Surrogate-model predictions

[estimated HSE06 hybrid DFT] baddeleyite-type hafnia, interstitial O neighboring Al on the Hf site (O_i–Al_Hf): pairing energy (positive if bound) for neutral pair from neutral constituents = 1.27 eV